Estimates for ideal, clean interfaces

Pm-3m VRh3(111) on Pm-3m TbMg(100) was studied in estimated r²SCAN+rVV10, where its interface separation energy equals 3.5 J/m².